Values estimated by a neural network for known or invented materials (not first-principles results):

We ran ML-r2SCAN with HSE06's shift on amorphous Al$_{20.1}$W$_{9.9}$Ta$_{3}$O$_{67.1}$ (remark: a learned potential made the glass; this method failed a lab check) and found that its estimated Tauc band gap is 4.33 eV. We ran ML-r2SCAN+rVV10 with HSE06 band edges on P63/mmc MoS2(0001) on P-3m1 Pr2O2S(01-11) (remark: 4f levels left out) and found that its valence band offset E$_{v}$(MoS$_{2}$) − E$_{v}$(Pr$_{2}$O$_{2}$S) is 0.25 eV. We ran ML-r2SCAN+rVV10 with HSE06 band edges on a c-BN(110)/zircon-type HfSiO$_{4}$(101) junction and found that its valence band offset E$_{v}$(BN) − E$_{v}$(HfSiO$_{4}$) is 1.13 eV. When the (11-26) facet of hexagonal dilithium sulfide (Li$_{2}$S) [P6$_{3}$/mmc, hexagonal] is calculated with ML-r2SCAN+rVV10, the ionisation energy is 4.60 eV. We ran ML-r2SCAN+rVV10 on tetragonal rubidium sodium magnesium fluoride RbNa$_{2}$Mg$_{2}$F$_{7}$ [I4/mmm, tetragonal] and found that its ΔH$_{f}$ is -3.46 eV per atom. We ran ML-HSE06 + spin-orbit coupling on InP0.6875Sb0.3125/In0.0625Ga0.9375Sb on GaSb(110) (remark: this method failed a lab check) and found that its conduction band offset E$_{c}$(In$_{0.0625}$Ga$_{0.9375}$Sb) − E$_{c}$(InP$_{0.6875}$Sb$_{0.3125}$) is 0.53 eV. When a neutral Pt vacancy in Fe3Pt [R-3m] (Pt-rich) is calculated with ML-DFT-r2SCAN, the formation enthalpy is 2.50 eV. When Cs2K6Mn4V3GaF24 [Fm-3m] is calculated with ML-r2SCAN+U, the electron effective mass is 0.57 m0. When cubic RuAl(100)/orthorhombic Ca$_{2}$Si(100) is calculated with ML-r2SCAN+rVV10 (remark: this method failed a lab check), the ideal work of separation is 3.34 J m-2. We ran ML-r2SCAN+rVV10 on Fm-3m BaF2(111) on P-6m2 NbN(10-10) (remark: this method failed a lab check) and found that its ideal work of separation is 0.64 J m-2. When Cu(001) bonded to rock salt-structured NbC(110) is calculated with ML-r2SCAN+rVV10 (remark: this method failed a lab check), the ideal work of separation is 3.47 J m-2. When AlPS2 [R-3m] (at 300 K) is calculated with ML-r2SCAN+rVV10, the isotopically pure lattice thermal conductivity is 13.9 W/m-K. When the (010) facet of orthorhombic tin platinum oxide Sn$_{3}$PtO$_{5}$ [Amm2, orthorhombic] is calculated with ML-DFT-r2SCAN, the electron work function is 4.66 eV. We ran ML-DFT-HSE06 on tetragonal Sc$_{5}$Ge$_{2}$S$_{3}$ [I4/mmm, tetragonal] and found that its estimated band-gap energy is 0.00 eV. When amorphous Sb14Se70S16 is calculated with ML-r2SCAN with HSE06's shift (remark: a learned potential made the glass; this method failed a lab check), the estimated Tauc band gap is 1.36 eV. When H28C35SN8 [P-1] is calculated with ML-DFT-r2SCAN, the estimated band-gap energy is 1.61 eV. We ran ML-r2SCAN+rVV10 on trigonal hafnium manganese thallium sulfide Hf$_{2}$Mn$_{4}$TlS$_{13}$ [P-3m1, trigonal] and found that its estimated band-gap energy is 0.00 eV. When YAsO3 [R3m] is calculated with ML-DFT-r2SCAN (remark: without LO-TO splitting), the ω$_{max}$(Γ) is 758 cm^-1. When Te$_{\mathrm{Y}}$ in orthorhombic Y$_{2}$Te$_{3}$O$_{12}$ [Pbcn, orthorhombic] is calculated with ML-r2SCAN with HSE06 band edges (remark: further charges may be stable), the (0/+) level relative to the valence band maximum is 3.09 eV. When the Ag(111)/1L ZrSe$_{2}$ contact is calculated with ML-r2SCAN+rVV10, the rigid work of separation is 0.84 J m-2. We ran ML-DFT-r2SCAN on triclinic Ac$_{5}$DyO$_{8}$(NO$_{3}$)$_{2}$ [P-1, triclinic] and found that its bulk modulus K is 80 GPa. We ran ML-DFT-r2SCAN on the (110) facet of tetragonal magnesium aluminum nitride Mg$_{3}$AlN$_{3}$ [P4/mmm, tetragonal] (from the bulk band edges) and found that its ionisation energy is 3.73 eV. We ran ML-DFT-r2SCAN on triclinic Ba$_{5}$Al$_{5}$Zn$_{5}$Ga$_{2}$Rh$_{5}$ [P1, triclinic] and found that its bulk modulus K is 53 GPa. When O migration by the vacancy mechanism in MgGa2SiO6 [Cmcm] (path: the easiest) is calculated with ML-r2SCAN+rVV10 on a learned potential's paths, the migration energy barrier is 0.98 eV. We ran ML-DFT-HSE06 on orthorhombic Ag$_{2}$MgSiSe$_{2}$S$_{2}$ [Pmn2$_{1}$, orthorhombic] and found that its estimated band-gap energy is 2.30 eV. When hexagonal intermetallic ThTi$_{2}$ [P6$_{3}$/mmc, hexagonal] is calculated with ML-DFT-r2SCAN, the elastic shear modulus is 31.5 GPa. We ran ML-DFT-r2SCAN on a dilute W solute in Ti [P6/mmm] and found that its heat of solution ΔH$_{sol}$ from the pure element is 0.72 eV. We ran ML-r2SCAN with HSE06's shift on amorphous Ta$_{20.7}$W$_{6.9}$O$_{72.4}$ (remark: a learned potential made the glass; this method failed a lab check) and found that its estimated Tauc band gap is 4.21 eV. When the (201) facet of tetragonal palladium monoselenide (PdSe) [P4$_{2}$/mmc, tetragonal] is calculated with ML-DFT-r2SCAN, the surface formation energy is 0.70 J m-2. We ran ML-DFT-r2SCAN on Y-doped Al at 900 K and found that its GB segregation free energy is -0.90 eV. When Ba2RaMn2O6 [P21] is calculated with ML-r2SCAN+U, the bulk modulus K is 83 GPa. When Pb$_{0.5}$Ca$_{0.5}$HfO$_{3}$/CaSnO$_{3}$, coherently strained to (001)-oriented LaInO$_{3}$ is calculated with an ML model of a dielectric-dependent hybrid + spin-orbit coupling (remark: this method failed a lab check), the conduction band offset E$_{c}$(CaSnO$_{3}$) − E$_{c}$(Ca$_{0.5}$Pb$_{0.5}$HfO$_{3}$) is -1.75 eV.